Estimates from a network trained on simulations for known or invented materials (not simulated directly):

Calculations on As6 Co7 Sn2 (P-3) with ML-GGA-PBEsol yield a formation energy per atom of -0.31 eV per atom.
With ML-r²SCAN, we obtain for Cr2 Ni1 Sc1 Te6 (R3) a formation energy per atom of -0.56 eV per atom.
Calculations on AsNO4·H2O (C2/c) with ML-r2SCAN+U yield a formation energy per atom of -0.92 eV per atom.
With ML-r2SCAN+U, we obtain for Fe1 Mo1 O3 (I-4m2) a formation energy per atom of -1.72 eV per atom.